Formula & Space group & Theory & ε$_{2}$^inter(0.75 eV) \\
\hline
Ru$_{2}$NiCu$_{3}$In$_{2}$Sc$_{4}$ & No. 166 & ML-r²SCAN & 49.4 \\
Bi$_{5}$CdZnSr$_{5}$ & No. 83 & ML-r2SCAN+rVV10 & 7.0 \\
Ag2Cu3O6 & C2/m & ML-r²SCAN & 11.5 \\
In$_{3}$Au$_{2}$Ca & No. 26 & ML-r²SCAN & 81 \\
Ga$_{3}$Mg$_{3}$Ti & No. 166 & ML-r²SCAN & 39.0 \\
Se2Ni2GeSi & Pmc21 & ML-r²SCAN & 13.6 \\
Ir$_{3}$In$_{2}$ZrCa$_{12}$ & No. 15 & ML-r²SCAN & 40.6 \\
Y$_{6}$P$_{3}$SeS$_{2}$ & No. 12 & ML-r²SCAN & 3.25 \\
simple cubic arsenic & - & ML-r²SCAN & 42.5 \\
Ni$_{18}$Ta$_{8}$Zr & No. 139 & ML-r²SCAN & 31.6 \\
RhCuFeBa$_{4}$C$_{3}$ & No. 123 & ML-r²SCAN & 15.9 \\
Ni$_{15}$Bi$_{2}$Ba$_{2}$ & No. 166 & ML-r²SCAN & 55 \\
Hf8Pd3In & P4/mmm & ML-r²SCAN & 34.9 \\
GaAuAg5 & P4/mmm & ML-r²SCAN & 49.7 \\
MgNi2SnGa4 & R-3m & ML-r²SCAN & 48.3 \\
Cu$_{3}$IrY$_{2}$ & No. 25 & ML-r²SCAN & 47.1 \\